| formula | symmetry | system | method | remark | result |
|---|---|---|---|---|---|
| Cs2BeCd3Te5 | Ibam | neutral Te vacancy, Te-rich | ML-r2SCANh | - | E_f 2.25 eV |
| CuGaP2Se6 | P-31c | - | ML-r2SCAN+rVV10 | - | average electron effective mass 0.195 m_0 |
| Tl2ZrReO6 | P-43n | - | ML-r2SCAN | - | compression modulus 155 GPa |
| Li2Mg4AlGaTe8 | F-43m | - | ML-r2SCAN+rVV10 | - | predicted energy gap 1.51 eV |
| Rb2PoCl6 | Fm-3m | - | ML-r2SCAN+rVV10 | - | hole mass 2.06 m_0 |
| Ti3Cu electrode on HfO2 | - | - | ML-r2SCAN | a learned potential made the glass | unrelaxed work of separation 3.75 J m-2 |
| arsenopyrite-type FeSbS | - | Br replacing S (Br(S)) | ML-r2SCAN with HSE06 band edges | further charges may be stable | transition level ε(+1/0) measured from the VBM 0.72 eV |
| Ni(001)/Ti-terminated Mn5Si3-type Ti5Si3(10−11) interface | - | - | ML-r2SCAN+rVV10 | this method failed a lab check | work of separation 4.57 J m-2 |
| Pt2Si(100)/Ca3VN3(001) interface | - | - | ML-r2SCAN+rVV10 with HSE06 band edges | this method failed a lab check | barrier height ΦBn 0.90 eV |
| Ga(010) on NaTaO3(120) (orthorhombic perovskite structure) | - | - | ML-r2SCAN+rVV10 with HSE06 band edges | - | barrier height ΦBn 0.00 eV |
| Be2TiO4 | P4122 | - | ML-r2SCAN | - | mean linear CTE at room temperature 6.6 10⁻⁶/K |
| SrCaS2 | R-3m | - | ML-r2SCAN and r2SCAN+rVV10 | - | high-frequency dielectric constant 4.44 |
| Sb2TeSe2S5 | Pmc21 | - | ML-r2SCAN | - | ε_elec from r2SCAN 11.7 |
| fcc Sc | - | dilute Si dopant | ML-r2SCAN | - | solution enthalpy referenced to the pure solute element -1.42 eV |
| TiRhAl | Pnma | neutral Ti vacancy, Ti-rich | ML-r2SCAN | - | E_f 2.44 eV |
| InxGa1−xN (x = 0.25)/Mg0.3125Cd0.25Zn0.4375O interface, (0001) orientation, at the in-plane lattice constant of In0.3125Al0.5625Ga0.125N | - | - | ML-HSE06 + spin-orbit coupling | this method failed a lab check | valence-band edge of In0.25Ga0.75N above that of Mg0.3125Cd0.25Zn0.4375O 0.36 eV |
| amorphous 73.9La2O3·26.1HfO2 | - | - | ML-r2SCAN with HSE06's shift | a learned potential made the glass; this method failed a lab check | predicted Eg (Tauc) 5.03 eV |
| Sr3Ti2TcO9 | R-3 | - | ML-r2SCAN+U | - | shear modulus of elasticity 105 GPa |
| Y/ZnO(0001) metal-semiconductor junction | - | - | ML-r2SCAN with HSE06 band edges | this method failed a lab check | barrier height ΦBn 0.13 eV |
| BaEu7Er8Te16 | R-3m | - | ML-r2SCAN+rVV10 | 4f levels left out | predicted energy gap 0.00 eV |
| PrWN3 | Pna21 | N-on-W antisite defect (N(W)) | ML-HSE06 | further charges may be stable; 4f levels left out | transition level ε(+1/0) measured from the VBM 0.89 eV |
| Sr3GdCo2O8 | Amm2 | - | ML-r2SCAN | - | formation energy per atom -2.50 eV per atom |
| Tb(0001)/BP(110) interface, coincidence cell 3 | - | - | ML-r2SCAN+rVV10 with HSE06 band edges | this method failed a lab check; 4f levels left out | barrier height ΦBn 1.29 eV |
| amorphous 75.8HfO2·9.9Nb2O5·14.3SiO2 | - | - | ML-r2SCAN+rVV10 | a learned potential made the glass | energy of formation -3.45 eV per atom |